Surrogate-model predictions

According to ML-HSE06, one K atom in an interstitial position immediately neighbouring the S_O substitutional defect in corundum (Al2O3) (remark: shallow levels aren't counted) has a +2/+1 thermodynamic level (from VBM) of 1.34 eV.
According to ML-HSE06, a nearest-neighbor pair of a Cu_i interstitial and Al at a Hf site in monoclinic HfO2 (remark: shallow levels aren't counted) has a location of ε(+2/+1) above the valence band edge of 0.81 eV.
At the surrogate HSE06 level, Cl on C's site next to interstitial Be in 4H-SiC (P63mc) (remark: shallow levels aren't counted) shows a E(+5/+3) − E_VBM of 0.43 eV.
At the estimated HSE06 level, substitutional Be on the Zr site and Na on the Zr sublattice side by side in monoclinic ZrO2 (P21/c) (remark: shallow levels aren't counted) shows a E(0/-1) − E_VBM of 0.86 eV.
According to estimated HSE06, the first-neighbour pair formed by Cd occupying one Si site and a single N atom replacing O in alpha-quartz SiO2 (P3221) (remark: shallow levels aren't counted) has a transition level above valence band (-1/-2) of 4.65 eV.
According to ML-predicted HSE06, the first-neighbour pair formed by P on the C sublattice and the H_i defect in diamond (remark: shallow levels aren't counted) has a ε(+1/0) referenced to the valence band edge of 2.22 eV.
According to ML-estimated HSE06, a single As atom replacing O directly beside Si at a site normally held by O in monoclinic Ga2O3 (remark: shallow levels aren't counted) has a +1/-1 charge-state transition energy above the VBM of 2.98 eV.
At the ML-HSE06 level, the Sc_Ga-Fe_i complex in wurtzite GaN (P63mc) (remark: shallow levels aren't counted) shows a position of the +2/+1 level above the VBM of 0.89 eV.